Crystal, Space group, System, Functional, Remark, Result
C₃H₃CuN₂, "Cmc2₁, no. 36", -, ML-DFT-r2SCAN, -, predicted VBM–CBM gap 2.3 eV
monolayer GeSe on Sb(0001), -, -, ML-r2SCAN+rVV10 with HSE06 band edges, this method failed a lab check, electron barrier height 1.0 eV
C₂₀H₁₈CaN₈O₁₀, "P1̄, no. 2", -, ML-r2SCAN+rVV10, -, hole mass 16 m0
β-Al0.75Ga1.25O3/β-Al1.25In0.5Ga0.25O3 on β-Al2O3(−201), -, -, an ML model of a dielectric-dependent hybrid + spin-orbit coupling, this method failed a lab check, VBM of β-Al₀.₇₅Ga₁.₂₅O₃ relative to β-Al₁.₂₅In₀.₅Ga₀.₂₅O₃ -0.3 eV
Mn2Pd3Pt3, Pmmm, (011) surface, ML-DFT-r2SCAN, -, surface energy 1.9 J/m2
Zn₂Mg₂LaRh₂, "R3̄m, no. 166", -, ML-DFT-r2SCAN, -, predicted VBM–CBM gap 0.0 eV
Fe3Pd2, R-3m, (01-18) surface, ML-DFT-r2SCAN, -, work function Φ 4.5 eV
Pd₄NiGa₂Mn₂O₁₅, "P1̄, no. 2", -, ML-r2SCAN+U, -, rigidity modulus 81 GPa